According to ML-HSE, N on O's site in Sr7Hf(BO3)6 (space group R-3) (remark: further charges may be stable) has an E_CBM - E(+/0) of 5.51 eV.
According to ML-r2SCAN with HSE06 band edges, F on the Te site in SnTe₂ (space group C2/c, #15) (remark: further charges may be stable) has an E_CBM - E(+/0) of 0.38 eV.
According to ML-r2SCAN+rVV10 with HSE06 band edges, La on Mg's site in La3Mg3Sn2As3Se9 (space group C2/m) (remark: further charges may be stable) has an E_CBM - E(+/0) of 0.01 eV.
At the ML-r2SCAN+rVV10 with HSE06 band edges level, Cl on the S site in Fr₃Na₃V₂S₈ (space group P2₁, #4) (remark: further charges may be stable) shows an E_CBM - E(+/0) of 1.31 eV.
According to ML-r2SCAN with HSE06 band edges, Si on Al's site in Ba3Al4O9 (space group P-1) (remark: further charges may be stable) has an E_CBM - E(+/0) of 0.15 eV.
According to ML-HSE, F on O's site in MgZn7O8 (space group P3m1) (remark: further charges may be stable) has an E_CBM - E(+/0) of 0.04 eV.
According to ML-HSE, F on the S site in NbS₃ (space group P2₁/c, #14) (remark: further charges may be stable) has an E_CBM - E(+/0) of 0.77 eV.
At the ML-HSE level, a vanadium-on-Ga antisite defect in GaVTe₄ (space group Cmcm, #63) (remark: further charges may be stable) shows an E_CBM - E(+/0) of 0.76 eV.
According to ML-r2SCAN+rVV10 with HSE06 band edges, Re on the Mo site in ordered W₀.₅Mo₀.₅S₂ (space group P6̄m2, #187) (remark: further charges may be stable) has an E_CBM - E(+/0) of 0.39 eV.
At the ML-DD-RSH-CAM level, an O interstitial in LaAl₃O₆ (space group P2₁/c, #14) (remark: further charges may be stable) shows an E_CBM - E(+/0) of 5.83 eV.
At the ML-HSE level, F on the O site in Pt(IO₃)₂ (space group P2₁/c, #14) (remark: further charges may be stable) shows an E_CBM - E(+/0) of 1.56 eV.
According to ML-HSE, a Sc-on-Cu antisite defect in ScCuOSe (space group P4/nmm, #129) (remark: further charges may be stable) has an E_CBM - E(+/0) of 0.75 eV.
According to ML-HSE, Cl on the O site in SrGa₈Ge₂O₁₇ (space group P1, #1) (remark: further charges may be stable) has an E_CBM - E(+/0) of 0.18 eV.
At the ML-HSE level, interstitial H in In₂SnO₅ (space group Cmcm, #63) (remark: further charges may be stable) shows an E_CBM - E(+/0) of 0.00 eV.
According to ML-r2SCAN+rVV10 with HSE06 band edges, Ce on the Zn site in CaZn₂As₂ (space group P3̄m1, #164) (remark: further charges may be stable) has an E_CBM - E(+/0) of 0.13 eV.
At the ML-r2SCAN with HSE06 band edges level, Y on P's site in YPO4 (space group P6422) (remark: further charges may be stable) shows an E_CBM - E(+/0) of 5.81 eV.
According to ML-HSE, Sn on the As site in LaAs₂ (space group P2₁/c, #14) (remark: further charges may be stable) has an E_CBM - E(+/0) of 0.27 eV.
At the ML-DD-RSH-CAM level, Nb on the Hf site in MgHf₂O₅ (space group Cmcm, #63) (remark: further charges may be stable) shows an E_CBM - E(+/0) of 2.92 eV.
At the ML-r2SCAN+rVV10 with HSE06 band edges level, a Co-on-Ti antisite defect in ScTi₂Co₂Sb₃ (space group Pmn2₁, #31) (remark: further charges may be stable) shows an E_CBM - E(+/0) of 0.72 eV.
According to ML-HSE, S on the N site in SrHfN₂ (space group R3̄m, #166) (remark: further charges may be stable) has an E_CBM - E(+/0) of 0.00 eV.
According to ML-r2SCAN+rVV10 with HSE06 band edges, Er on the Cd site in ordered CdTe₀.₇₅Se₀.₂₅ (space group P4̄3m, #215) (remark: further charges may be stable; 4f levels left out) has an E_CBM - E(+/0) of 0.00 eV.
At the ML-r2SCAN with HSE06 band edges level, Fe on O's site in Mo2O4(P2O7) (space group Pnma) (remark: further charges may be stable) shows an E_CBM - E(+/0) of 1.37 eV.
At the ML-HSE level, Ge on the Se site in ordered SrSe₀.₅Te₀.₅ (space group R3̄m, #166) (remark: further charges may be stable) shows an E_CBM - E(+/0) of 1.85 eV.
At the ML-HSE level, Cu on Mg's site in Mg5Te4S (space group R3m) (remark: further charges may be stable) shows an E_CBM - E(+/0) of 2.66 eV.
At the ML-DD-RSH-CAM level, Nb on the Sn site in SnS₂ (space group R3̄m, #166) (remark: further charges may be stable) shows an E_CBM - E(+/0) of 1.21 eV.
According to ML-HSE, Sr on the Ag site in ordered AgAlTe₀.₅Se₁.₅ (space group C2, #5) (remark: further charges may be stable) has an E_CBM - E(+/0) of 0.03 eV.
According to ML-r2SCAN+rVV10 with HSE06 band edges, a Si monovacancy in Ba₆Si₃Sb₂SeS₁₄ (space group P2₁/m, #11) (remark: further charges may be stable) has an E_CBM - E(+/0) of 2.18 eV.
At the ML-r2SCAN with HSE06 band edges level, Cl on O's site in Li8PtO6 (space group R-3) (remark: further charges may be stable) shows an E_CBM - E(+/0) of 1.88 eV.
According to ML-HSE, a Se-on-Cu antisite defect in CuInHfSe₃ (space group Cmcm, #63) (remark: further charges may be stable) has an E_CBM - E(+/0) of 0.57 eV.
According to ML-r2SCAN with HSE06 band edges, Nb on the Zr site in ZrO₂ (space group P2₁/c, #14) (remark: further charges may be stable) has an E_CBM - E(+/0) of 1.55 eV.
At the ML-HSE level, Se on P's site in Li4SrP2 (space group R-3m) (remark: further charges may be stable) shows an E_CBM - E(+/0) of 0.01 eV.
At the ML-r2SCAN with HSE06 band edges level, B on Ge's site in AcGeBO5 (space group P31) (remark: further charges may be stable) shows an E_CBM - E(+/0) of 4.88 eV.